Values estimated by a neural network for materials that may not exist.

Task: estimate the ML model of the study of adsorption in HSE06 (starting from r2SCAN's structures) result for the (001) surface of KW5ReSnTe7 (space group P1).
Answer: CO adsorption energy (HSE06) -1.0 eV

Q: What does an ML model of the study of adsorption in HSE06 (starting from r2SCAN's structures) give for the (103) LiMgZnAlS4 surface (space group I-4)?
A: The CO adsorption energy (HSE06) is -0.5 eV.

Task: estimate the ML-RPBE result for the (001) K2Pt4As2P surface (space group I-4m2).
Answer: ΔE_CO* (RPBE) -0.5 eV

Q: What does ML-RPBE give for the (0001) surface of Pd12Ni6Ga (space group R-3)?
A: The RPBE adsorption energy of O is 1.0 eV.

Q: What does ML-RPBE give for the (01-12) Ga7PPdRh5 surface (space group P-3m1)?
A: The RPBE adsorption energy of S is -0.7 eV.

Task: estimate the ML-RPBE result for the (31-1) surface of Ta4Pd3Te16 (space group C2/m).
Answer: RPBE adsorption energy of N 1.2 eV

Q: What does ML-RPBE give for the (110) KNb8O14 surface (space group Pbam)?
A: The RPBE adsorption energy of N is -0.5 eV.

Task: estimate the ML-RPBE result for the (114) surface of Mg3Pt4In (space group I4/mmm).
Answer: ΔE_CO* (RPBE) -1.0 eV

Task: estimate the ML-RPBE result for the (103) YNi2S2 surface (space group I4/mmm).
Answer: RPBE adsorption energy of C 3.3 eV

Task: estimate the ML model of the study of adsorption in HSE06+D4 (starting from r2SCAN's structures) result for the (110) surface of Se4Nb3W (space group P4/mmm).
Answer: CO adsorption energy (HSE06+D4) -1.6 eV

Task: estimate the ML model of the study of adsorption in HSE06+D4 (starting from r2SCAN's structures) result for the (110) Ti2ReGa surface (space group Fm-3m).
Answer: energy of adsorption of hydrogen from D4-corrected HSE06 -1.4 eV

Task: estimate the ML-RPBE result for the (211) surface of LaPd6ThS8 (space group Pm-3).
Answer: RPBE adsorption energy of O 0.3 eV

Q: What does ML-DFT (r2SCAN) give for the (112) Mg6ZnCoO8 surface (space group P4/mmm)?
A: The r2SCAN Ead(H2O) is -1.1 eV.

Task: estimate the ML-DFT (r2SCAN) result for the (010) Mg5Rh6Sb surface (space group Immm).
Answer: E_ads(S) from r2SCAN -2.2 eV

Task: estimate the ML model of the study of adsorption in HSE06+D4 (starting from r2SCAN's structures) result for the (111) CoIrSi surface (space group F-43m).
Answer: CO adsorption energy (HSE06+D4) -2.2 eV

Q: What does ML-RPBE give for the (010) BaV2 surface (space group Imma)?
A: The ΔE_COOH* (RPBE) is -1.7 eV.